{"compound": "Rb3Se6ThU2", "space_group": "C2/m, no. 12", "method": "ML-r2SCAN+rVV10", "predicted E_gap [eV]": 0.0}
{"compound": "Rh9Ru2Sb7Te5", "space_group": "P63mc, no. 186", "method": "ML-r2SCAN+rVV10", "predicted E_gap [eV]": 0.0}
{"compound": "AcFS", "space_group": "P4/nmm, no. 129", "method": "ML-DFT (r2SCAN)", "predicted E_gap [eV]": 2.3}
{"compound": "AuF6P", "space_group": "Ia-3, no. 206", "method": "ML-DFT (r2SCAN)", "predicted E_gap [eV]": 2.3}
{"compound": "K2NiSi3", "space_group": "Cmmm, no. 65", "method": "ML-DFT (r2SCAN)", "predicted E_gap [eV]": 0.0}
{"compound": "SrYMnS4", "space_group": "P-1", "method": "ML-DFT (r2SCAN)", "predicted E_gap [eV]": 0.7}
{"compound": "Ag4Gd3P3PrSi", "space_group": "P-6m2, no. 187", "method": "ML-DFT (r2SCAN)", "remark": "4f levels left out", "predicted E_gap [eV]": 0.0}
{"compound": "O6Sr3Ta", "space_group": "C2/m, no. 12", "method": "ML-DFT (r2SCAN)", "predicted E_gap [eV]": 0.0}
{"compound": "Br24CsKLi6Ti4", "space_group": "I-42m, no. 121", "method": "ML-DFT (r2SCAN)", "predicted E_gap [eV]": 2.1}
{"compound": "Rh10S9Se6Sn15", "space_group": "R-3, no. 148", "method": "ML-DFT (r2SCAN)", "predicted E_gap [eV]": 0.6}
{"compound": "CNSiTi3", "space_group": "P-3m1, no. 164", "method": "ML-DFT (r2SCAN)", "predicted E_gap [eV]": 0.0}
{"compound": "MgMnRu", "space_group": "P21/m, no. 11", "method": "ML-DFT (r2SCAN)", "predicted E_gap [eV]": 0.0}
{"compound": "Ba2HgNi3O10Pu2", "space_group": "P1, no. 1", "method": "ML-DFT (r2SCAN)", "predicted E_gap [eV]": 0.7}
{"compound": "Re3CoB7", "space_group": "Cmcm", "method": "ML-DFT (r2SCAN)", "predicted E_gap [eV]": 0.0}
{"compound": "MoNbZn", "space_group": "P4/nmm, no. 129", "method": "ML-DFT (r2SCAN)", "predicted E_gap [eV]": 0.0}
{"compound": "CuDyPtSc", "space_group": "C2/m, no. 12", "method": "ML-DFT (r2SCAN)", "remark": "4f levels left out", "predicted E_gap [eV]": 0.0}
{"compound": "In2MgS2Se2", "space_group": "Imma, no. 74", "method": "ML-r2SCAN+rVV10", "predicted E_gap [eV]": 0.9}
{"compound": "PPd3Sn2Th6Zn2", "space_group": "P2/m, no. 10", "method": "ML-DFT (r2SCAN)", "predicted E_gap [eV]": 0.0}
{"compound": "Sr8Cu4SiRh3", "space_group": "R3", "method": "ML-DFT (r2SCAN)", "predicted E_gap [eV]": 0.0}
{"compound": "N4SiTi2", "space_group": "R-3, no. 148", "method": "ML-DFT (r2SCAN)", "predicted E_gap [eV]": 2.0}
{"compound": "AsPoRh", "space_group": "P213, no. 198", "method": "ML-DFT (r2SCAN)", "predicted E_gap [eV]": 0.3}
{"compound": "NiZn2", "space_group": "P63/mcm, no. 193", "method": "ML-DFT (r2SCAN)", "predicted E_gap [eV]": 0.0}
{"compound": "TiSnO4", "space_group": "P21", "method": "ML-DFT (r2SCAN)", "predicted E_gap [eV]": 2.6}
{"compound": "Ag2Na3P3PdRu3", "space_group": "P-3m1, no. 164", "method": "ML-DFT (r2SCAN)", "predicted E_gap [eV]": 0.0}
{"compound": "CuInZrTe4", "space_group": "P4/nmm", "method": "ML-r2SCAN+rVV10", "predicted E_gap [eV]": 0.0}
{"compound": "Ta2Nb2SiB6", "space_group": "C2", "method": "ML-DFT (r2SCAN)", "predicted E_gap [eV]": 0.0}
{"compound": "C2GaSSc4", "space_group": "P-6m2, no. 187", "method": "ML-r2SCAN+D4", "predicted E_gap [eV]": 0.0}
{"compound": "C11H16NO5P", "space_group": "P21, no. 4", "method": "ML-r2SCAN+rVV10", "predicted E_gap [eV]": 4.3}
{"compound": "As4Ba9F6P2Sr3", "space_group": "Cmm2, no. 35", "method": "ML-r2SCAN+rVV10", "predicted E_gap [eV]": 1.3}
{"compound": "W2Co3P", "space_group": "P63/mmc", "method": "ML-DFT (r2SCAN)", "predicted E_gap [eV]": 0.0}
{"compound": "Al7MoO43Sb2Ti14", "space_group": "Cmcm, no. 63", "method": "ML-DFT (r2SCAN)", "predicted E_gap [eV]": 0.2}
{"compound": "CuDyIr", "space_group": "Imma, no. 74", "method": "ML-DFT (r2SCAN)", "remark": "4f levels left out", "predicted E_gap [eV]": 0.0}